Output of a DFT surrogate for materials that may not exist (not first-principles results):

Crystal  Symmetry  Method  Mean electron mass [m_e]
W$_2$CuSmO$_8$  P-1, no. 2  ML-DFT (r2SCAN)  2.29